Machine-learning estimates, not calculations

Formula	Theory	Remark	Work of separation [J/m²]
film of Pm-3m Fe4N (110) on Ibam V6Si5 (011)	ML-r2SCAN+rVV10	-	3.65
film of Pm-3m Po (100) on Pm-3n Mo3Ge (100)	ML-r2SCAN+rVV10	-	2.4
film of P63/mmc Re (10-10) on P212121 BeO2H2 (001)	ML-r2SCAN+rVV10	this method failed a lab check: work of separation	0.77
film of P-6m2 WN (10-10) on F-43m LiZnN (110)	ML-r2SCAN+rVV10	this method failed a lab check: work of separation	1.48
film of Pnnm Ti2Se (100) on P-6m2 WC (11-20)	ML-r2SCAN+rVV10	-	4.08
film of Pnnm Pd2B (010) on Fm-3m TaC (100)	ML-r2SCAN+rVV10	-	2.25
film of Pm-3m TiIr3 (100) on I4/mmm Gd2BiO2 (001)	ML-r2SCAN+rVV10	-	4.01
film of Pmn21 TaIrTe4 (001) on Pnma Cd2GeAs4 (100)	ML-r2SCAN+rVV10	this method failed a lab check: work of separation	0.48
film of I4/mcm CoSn2 (110) on I4/mmm ZrAl3 (101)	ML-r2SCAN+rVV10	-	2.37
film of P-4m2 HgCdTe2 (100) [zincblende (110)] on I-4 BAsO4 (100)	ML-r2SCAN+rVV10	-	0.44
film of Im-3m Nb (110) on I4/mmm ZrAl3 (001)	ML-r2SCAN+rVV10	-	4.33
I-42d AgGaS2(101) on Pmn21 Ag3PS4(010)	ML-r2SCAN+rVV10	-	0.39
Ag(001) on HfO2(001) (tetragonal zirconia structure)	ML-r2SCAN+rVV10	this method failed a lab check: a work of adhesion's change between two substrates	0.69
Im-3m Cr(100) on P213 ZrOS(100)	ML-r2SCAN+rVV10	this method failed a lab check: work of separation	2.12
Cmce P(010) on P63mc BeO(10-10)	ML-r2SCAN+rVV10	-	0.39
film of Fd-3m LuRh2 (100) on I4/mcm Nb5Si3 (110)	ML-r2SCAN+rVV10	-	4.46